A fitted model's guesses for materials that may not exist (not calculations)

With ML-HSE06, we obtain for ZnMnMgS4 [Pmmm] a refractive index of 2.91. With ML-r²SCAN, we obtain for ZrAgGa [P-6m2] a reflectance (450 nm) of 45.0 %. Calculations on Si2AgTe4As8Pd6 [Fd-3m, No. 227] with ML-r²SCAN yield a permittivity at 633 nm (ε2) of 23.0. With ML-r²SCAN+U, we obtain for NaCa5Cr4Ge5O24As [I-4c2, No. 120] a volume of 12.5 Å³ per atom. With ML-r²SCAN, we obtain for TiHf2Sr3O9 [P-3m1, No. 164] (at 300 K) an isochoric heat capacity of 2.54 MJ/(m³ K). Calculations on a (001)-oriented surface of BiCa3Cs2I11 [I-42d, No. 122] (from the bulk band edges) with ML-r²SCAN+rVV10 yield an electron affinity of 3.09 eV. Calculations on Ca3AsN (110) grown on rhombohedral Ga2S3 (01-12) with ML-r²SCAN+rVV10 yield an interface dipole of -2.68 eV. With ML-r²SCAN shifted to the HSE06 gap, we obtain for InLi4SbO6 [C2, No. 5] an efficiency of an ideal solar cell 0.5 μm thick by direct absorption of 0.0 %. With ML-r²SCAN+SOC, we obtain for PtPb3Po2O9 [Pmm2, No. 25] a conduction spin splitting coefficient α of 0.3937 eV Å. With ML-r²SCAN, we obtain for PdNb3S [Pm, No. 6] a rms Fermi velocity of 2.43 ×10⁵ m/s. With ML-r²SCAN, we obtain for ThAs2Pd3S3 [P4bm, No. 100] a sunlight absorbed by an opaque piece of 55.0 %. With ML-r²SCAN, we obtain for Ga4Al6Sr [P-6m2, No. 187] a unscreened plasma energy of free electrons of 5.27 eV. Calculations on IrSr8Sn6 [R-3, No. 148] with ML-r²SCAN yield a cohesive energy with spin-orbit coupling of 3.26 eV/atom. With ML-r²SCAN, we obtain for YMoN3 [P4mm] a least unscreened plasma energy over polarisations of 1.17 eV. Calculations on orthorhombic BiVO4 (010) grown on LiI (110) with ML-r²SCAN+rVV10 yield a shortest distance across of 1.94 Å. With ML-r²SCAN, we obtain for SnAu3Sc4 [P4/mmm, No. 123] an elastic constant (C66) of 43.7 GPa.